None of the values below was calculated or measured; each is a machine-learned estimate of what the named method would yield. Some random noise has been added.

If you need the segregation energy (final minus initial energy as the dopant leaves the semiconductor interior for the best interface site) for the Na_i defect in the interfacial region of CuTe/Si(001) (remark: an idealized interface), ML-estimated r2SCAN gives -3.0 eV.
For Ir(111) on corundum-structured In₂O₃(0001) with 8.9e14 atoms/cm² of H where the two meet (remark: this method failed a lab check: a work of adhesion's change between two substrates), ML-estimated r2SCAN+rVV10 gives the relaxed separation work (lower of the values for leaving the impurity on the film or on the substrate) as about 0.5 J/m^2.
With the ML-estimated HSE06 functional, the binding energy E<sub>b</sub> for neutral pair from neutral constituents (positive if bound) for Sb on C's site next to interstitial N in C (Fd-3m) works out to 3.98 eV.
For the Ta(110)/Pd₂Si(101̄1) interface after the addition of 10.6 O atoms per square nanometre (remark: this method has passed no lab check, and failed one on pairs that react), we find the ML-estimated r2SCAN+rVV10 work of separation to be 1.3 J/m^2.
If you need the binding energy Eb (positive means attraction) for neutral defects for Re on Ti's site next to interstitial W in anatase TiO2 (I41/amd), ML-estimated HSE06 gives about 3.0 eV.
In the ML-estimated r2SCAN description of Ta₂Si(112) coated with Ba(110), with 1.1e15 atoms/cm² of Zr at the boundary (remark: not checked against measurements), the relaxed interfacial work of separation is 1.3 J/m^2.
Density functional theory with ML-estimated r2SCAN puts the interface segregation energy for one N atom in place of a host Si atom at the Si(110) face beneath a layer of SrSi (relaxed from COD 1538529) (remark: an idealized interface) at -2.1 eV.
Result for a single F interstitial trapped by a monovacancy with four Sn substituted in its first shell in Ge (germanium) (remark: all defects neutral), ML-estimated HSE06 level, interstitial-to-cluster binding energy: 1.3 eV.
ML-estimated HSE06 puts the stepwise interstitial binding energy for an extra N atom between lattice sites held at a single S3V defect in diamond cubic Si (Fd-3m, #227) (remark: all defects neutral) at 1.6 eV.
With ML-estimated HSE06, the E$_{bind}$ (neutral pair from neutral constituents, positive = bound) for the $\mathrm{V_{As}}$–$\mathrm{Sb_{Ga}}$ complex in CuAu-I ordered As$_2$GaIn (ordered alloy structure) is about 2.2 eV.
In this work, the work of separation after relaxation for zinc blende-structured SiC(110) coated with TiN(001), with Cl impurities at 2.8e14 cm⁻² at the boundary (remark: not checked against measurements) at the ML-estimated r2SCAN level is 0.25 J/m^2.
For the relaxed adhesion energy (work per area to split the interface, minimized over which surface keeps the impurity) of an interface holding 13.1 F atoms per square nanometre between W(110) and CaF₂(111) (remark: this method failed a lab check: a work of adhesion's change between two substrates), ML-estimated r2SCAN+rVV10 yields 0.5 J/m^2.
What does ML-estimated r2SCAN give for the interfacial work of separation (both surfaces relaxed, impurity retained by the one that binds it more strongly) of the CuAu(101)/WO₃(001) boundary decorated with Si at a coverage of 0.69 ML (remark: not checked against measurements)? 0.96 J/m^2.
The ML-estimated HSE06 number for the total cluster binding energy of a cluster of three B and one S substituted next to a vacancy in Si (silicon) (remark: all defects neutral) is 4.8 eV.
